# A fitted model's guesses (not calculations)

ML-r²SCAN run on Li2Zn2O3 (P43212, no. 96), (1 1 0) surface plane finished: ionization energy = 5.16 eV